ML estimates for materials that may not exist:

With ML-DFT-r2SCAN, we obtain for RhCo2Li in P3m1, no. 156 a reflectance at a wavelength of 633 nm of 63.4 %. Calculations on InPd3Mn2 in Cmmm, no. 65 with ML-DFT-r2SCAN yield a reflectance at a wavelength of 633 nm of 56.9 %.